Predictions of a model fitted to DFT for materials that may not exist (not first-principles results)

Calculations on Sr2Cd(OH)6 (space group P2_1/c) with ML-HSE yield a predicted energy gap of 4.99 eV.

Calculations on In2SeI8 (space group C2/m) with ML-HSE yield a predicted energy gap of 2.18 eV.

With ML-HSE, we obtain for Rh2ZrS5 (space group C2/c) a predicted energy gap of 0.98 eV.

With ML-G0W0 with spin-orbit coupling, we obtain for ZnBeTe2 (space group Pna2_1) a predicted energy gap of 3.06 eV.

Calculations on La3InTe6 (space group Pnnm) with ML-HSE yield a predicted energy gap of 0.73 eV.

With ML-HSE, we obtain for Fe6RuPtRh2 (space group Pm) a predicted energy gap of 0.00 eV.

With ML-evGW0, we obtain for Sr2InO3Cl (space group P-42_1m) a predicted energy gap of 4.68 eV.

Calculations on C10H18N2O2 (space group C2/c) with ML-HSE yield a predicted energy gap of 6.19 eV.

Calculations on Na2BI3 (space group Immm) with ML-HSE yield a predicted energy gap of 3.79 eV.

With ML-G0W0 with spin-orbit coupling, we obtain for Bi2TeSe2 (space group P2_1/c) a predicted energy gap of 0.87 eV.

Calculations on Cd5Ag3Hg2B3S13 (space group Cc) with ML-DD-RSH-CAM with spin-orbit coupling yield a predicted energy gap of 2.40 eV.

With ML-HSE, we obtain for In2TaF8 (space group P-1) a predicted energy gap of 0.89 eV.

With ML-HSE, we obtain for Cs3Ag6I7Cl5 (space group I4/mmm) a predicted energy gap of 0.00 eV.

With ML-DD-r2SCANH with spin-orbit coupling, we obtain for Fe7Zn5Al19 (space group P1) a predicted energy gap of 0.38 eV.

With ML-HSE, we obtain for Rb3Mo10N15 (space group Amm2) a predicted energy gap of 0.00 eV.

With ML-HSE, we obtain for Mg2CdF6 (space group P42/mnm) a predicted energy gap of 7.01 eV.